Learned estimates of DFT results for possibly hypothetical materials

We ran ML-r2SCAN on Co2CuPd4Si (I4cm) and found that its shear wave velocity is 2.47 km s⁻¹. When AgLa5Pb3 (P63/mcm) is calculated with ML-r2SCAN, the reflectance at a wavelength of 450 nm is 48.0 %. When La3Ir2Al4 (P-6m2) is calculated with ML-r2SCAN, the unscreened free-electron (Drude) plasma energy is 3.10 eV. When BFe3O8Zn2 (R-3m) is calculated with ML-r²SCAN+U, the ferromagnetic stabilization energy relative to the lowest competing magnetic order is -19 meV per magnetic atom.